Surrogate-model predictions

Formula & Method & Remark & Work of separation [J/m²] \\
\hline
P42/mnm TaO2(100) on C2/m TaSb2(001) & ML-estimated r2SCAN+rVV10 & - & 2.11 \\
film of V(110) on TiAl-terminated Ti3AlN(001) & ML-estimated r2SCAN+rVV10 & this method has passed no lab check, and failed one on pairs that react & 3.72 \\
Pm-3m SrMg(110) on Fd-3m C(100) & ML-estimated r2SCAN+rVV10 & this method failed a lab check: work of separation & 3.25 \\
Pm-3m MgAg(100) on P21/c PrCuS2(001) & ML-estimated r2SCAN+rVV10 & this method failed a lab check: work of separation & 1.06 \\
film of Ba2ZrO4(001) on LaN(100) & ML-estimated r2SCAN+rVV10 & - & 0.55 \\
Fm-3m Ag(110) on C2/c Cu6Sn5(100) & ML-estimated r2SCAN+rVV10 & - & 1.85 \\
film of MgAu(100) on BP(110) & ML-estimated r2SCAN+rVV10 & this method failed a lab check: work of separation & 1.78 \\
Cmcm Pd3Te2(021) on Pnma Ni2Si(001) & ML-estimated r2SCAN+rVV10 & - & 2.87 \\
Cmcm Sr3Sn2O7(100) on Fddd RuAl2(001) & ML-estimated r2SCAN+rVV10 & - & 0.9 \\
film of Ir(100) on HfW2(111) & ML-estimated r2SCAN+rVV10 & - & 6.97 \\
film of OsP2(010) on RhF3(01-12) & ML-estimated r2SCAN+rVV10 & - & 1.95 \\
film of PtSn(10-11) on HfTe5(010) & ML-estimated r2SCAN+rVV10 & - & 1 \\
film of Sb(01-15) on ZnSe(100) & ML-estimated r2SCAN+rVV10 & this method failed a lab check: work of separation & 0.38 \\
C2/c Cu6Sn5(100) on P63mc Ru7B3(10-10) & ML-estimated r2SCAN+rVV10 & - & 3.34 \\
Pm-3m Sc3InN(100) on Fm-3m ZrN(100) & ML-estimated r2SCAN+rVV10 & - & 3.87 \\
film of tetragonal PbTiO3(210) on CdSnAs2(110) & ML-estimated r2SCAN+rVV10 & - & 0.87 \\
film of TaSe3(10-1) on cubic GaN(111)B & ML-estimated r2SCAN+rVV10 & this method failed a lab check: work of separation & 0.5 \\
Pm-3m TbHg(111) on Fd-3m TiW(100) [bcc (100)] & ML-estimated r2SCAN+rVV10 & - & 2.95 \\
P21/m TaSe3(001) on R3m NiS(11-20) & ML-estimated r2SCAN+rVV10 & - & 0.46 \\
film of V(110) on Na2O(111) & ML-estimated r2SCAN+rVV10 & this method failed a lab check: a work of adhesion's change between two substrates & 0.45 \\
film of Cs(110) on TaB2(0001) & ML-estimated r2SCAN+rVV10 & - & 1.31 \\
film of Mo2C(010) on MgH2(110) & ML-estimated r2SCAN+rVV10 & this method failed a lab check: work of separation & 2.38 \\
film of W5Si3(110) on Hf5Si3(10-10) & ML-estimated r2SCAN+rVV10 & - & 4.26 \\
film of Nb2AlC(0001) on CaTiO3(100) & ML-estimated r2SCAN+rVV10 & this method failed a lab check: work of separation & 2.8 \\
film of Ba2SnO4(001) on hexagonal BN(0001) & ML-estimated r2SCAN+rVV10 & - & 0.4 \\
film of Ti3Se4(10-10) on Rh(100) & ML-estimated r2SCAN+rVV10 & - & 2.49 \\
I4/mcm TlInTe2(110) on I-42d AgAlSe2(110) & ML-estimated r2SCAN+rVV10 & - & 0.81 \\
film of Sn(110) on RbAlF4(100) & ML-estimated r2SCAN+rVV10 & this method failed a lab check: work of separation & 0.23 \\
film of YGa2(10-11) on Cu3TaSe4(110) & ML-estimated r2SCAN+rVV10 & this method failed a lab check: work of separation & 1.14 \\
film of Ni3C(10-14) on Y2GeO5(20-1) & ML-estimated r2SCAN+rVV10 & this method failed a lab check: work of separation & 1.45 \\
Pm-3m PdCu3(110) on Cmcm HfGe2(010) & ML-estimated r2SCAN+rVV10 & - & 3.53 \\
P63/mmc Ti2AlC(0001) on Pnma PdSi(101) & ML-estimated r2SCAN+rVV10 & - & 4.02 \\